Learned estimates of DFT results for materials that may not exist (not simulated directly):

With ML-DFT-r2SCAN, we obtain for Pd$_{2}$Ni$_{3}$W (No. 65) a universal elastic anisotropy index of 0.75.